README: all listed values are machine-learned estimates of what the stated method would give and should not be cited as calculations or measurements. Some random noise has been added.

With the estimated HSE06 hybrid DFT functional, the binding energy of the complex (neutral pair from neutral constituents, positive means attraction) for the Ta interstitial neighboring the W self-interstitial (Ta$_{\mathrm{i}}$–W$_{\mathrm{i}}$) in 2H-WS$_{2}$ (P6$_{3}$/mmc) works out to 0.9 eV.
With estimated HSE06 hybrid DFT, the E_bind for neutral defects (positive means attraction) for Te on As's site next to interstitial Cr in cubic BAs (F-43m) is 0.4 eV.
The estimated HSE06 hybrid DFT functional places the E_b (neutral pair from neutral constituents, isolated defects minus complex) for an Au interstitial next to a Sb substitutional on Ti in anatase TiO2 (I41/amd) at 1.9 eV.
Within the estimated HSE06 hybrid DFT approximation, the binding energy Eb (> 0 is attractive) for neutral pair from neutral constituents for a vacancy–germanium defect pair (VSc–GeSc) in cubic scandium oxide (Ia3̄, #206) takes the value about 4.2 eV.
Density functional theory with estimated HSE06 hybrid DFT puts the association energy for neutral pair from neutral constituents (positive = bound) for S at an interstitial site complexed with Zn at an interstitial site in β-silicon nitride (P6_3/m, #176) at 3.72 eV.
With estimated HSE06 hybrid DFT, the pairing energy (energy released on pairing) for neutral defects for the carbon-fluorine pair (C(O)–F(i)) in wurtzite beryllium monoxide is about 4.8 eV.
With estimated HSE06 hybrid DFT, the E_bind for neutral defects (> 0 is attractive) for a defect pair of a vacancy on the oxygen sublattice and platinum incorporated on the gallium sublattice in beta-Ga2O3 (No. 12) is 0.20 eV.
[estimated HSE06 hybrid DFT] The binding energy (positive if they attract) (between neutral defects) for interstitial Li next to interstitial Sc in ZrSiO4 (I41/amd) is about -0.43 eV.
Within estimated HSE06 hybrid DFT, the Eb for neutral defects (positive means attraction) for a complex of a Sn-on-Al substitution and the vanadium interstitial in corundum (aluminum(III) oxide) comes to 0.04 eV.
For a system consisting of an Al monovacancy adjacent to a vanadium interstitial in AlAs, the estimated HSE06 hybrid DFT binding energy E<sub>b</sub> (neutral pair from neutral constituents, > 0 is attractive) is 5.26 eV.
In the case of the V_In–Ni_i complex in zinc-blende indium phosphide, the binding energy Eb (neutral defects, positive means attraction) from estimated HSE06 hybrid DFT is 3.5 eV.
